Predictions of a model fitted to DFT (not first-principles results)

| formula | symmetry | functional | remark | lower limit of lattice thermal conductivity [W/m·K] |
|---|---|---|---|---|
| CaZnAl$_{2}$ | Cmcm, No. 63 | ML-r²SCAN | probably metallic, and in good metals electrons carry most of the heat | 0.96 |
| Ta$_{3}$AlZn$_{4}$Ga$_{2}$Pt$_{8}$ | Immm, No. 71 | ML-r²SCAN | probably metallic, and in good metals electrons carry most of the heat | 0.776 |
| Cs$_{3}$GeO$_{4}$ | P-43n, No. 218 | ML-r²SCAN | - | 0.413 |
| Mg$_{2}$Zn$_{2}$Cu$_{2}$TcW | I4/mmm, No. 139 | ML-r²SCAN | probably metallic, and in good metals electrons carry most of the heat | 0.95 |
| Mg$_{3}$IrSn | Cmcm, No. 63 | ML-r²SCAN | probably metallic, and in good metals electrons carry most of the heat | 0.702 |
| YHf$_{2}$Pd$_{9}$ | P4/mmm, No. 123 | ML-r²SCAN | probably metallic, and in good metals electrons carry most of the heat | 0.89 |
| TiNiPtCo | I-4m2 | ML-r²SCAN | probably metallic, and in good metals electrons carry most of the heat | 1.14 |
| LaY$_{2}$Zr$_{3}$ | P4/mmm, No. 123 | ML-r²SCAN | probably metallic, and in good metals electrons carry most of the heat | 0.497 |